Predictions of a model fitted to DFT (not calculations)

Within ML-r2SCAN+rVV10, Cd2ZnYSe4 [P2/m] is found to have a visible light transmittance of a 10 nm film of 67.9 %. Pr2WC2 [P42/mnm] was studied in ML-r2SCAN, where its visible light transmittance of a 10 nm film equals 31.4 %. Within ML-r2SCAN, MgGa2CoNi [Pca21] is found to have a visible light transmittance of a 10 nm film of 27.2 %. Tb2Au3Al4Si [R3] was studied in ML-r2SCAN, where its visible light transmittance of a 10 nm film equals 24.2 %. Within ML-r2SCAN, Ba18Mg3Ir3Au22 [Cmmm] is found to have a visible light transmittance of a 10 nm film of 41.9 %. Within ML-r2SCAN, CaMn2Co5 [P-3m1] is found to have a visible light transmittance of a 10 nm film of 25.5 %. Within ML-r2SCAN, TbCu4Al [F-43m] is found to have a visible light transmittance of a 10 nm film of 14.8 %. Within ML-r2SCAN+rVV10, BaSr2Ge6As4P2 [R-3m] is found to have a visible light transmittance of a 10 nm film of 28.3 %. Within ML-r2SCAN, CoSnP [P21/c] is found to have a visible light transmittance of a 10 nm film of 19.4 %. Within ML-r2SCAN+rVV10, CaPdGa2 [Cmcm] is found to have a visible light transmittance of a 10 nm film of 33.7 %. Zr3PdIn4 [P4/mmm] was studied in ML-r2SCAN, where its visible light transmittance of a 10 nm film equals 27.6 %. Within ML-r2SCAN, Y2IrPt3Sn4 [P-4m2] is found to have a visible light transmittance of a 10 nm film of 30.5 %.